As2GaPd7Te2 in I4/mmm, #139 by ML-r2SCAN meta-GGA → ωp,min 1.62 eV
AsInTe2Y4 in P2/m, #10 by ML-r2SCAN+rVV10 → ωp,min 2.06 eV
As5Se6Ti2Y5 in P-1, #2 by ML-r2SCAN+rVV10 → ωp,min 0.33 eV
Ag7CrF8O2 in P63/mmc, #194 by ML-r2SCAN meta-GGA → ωp,min 0.54 eV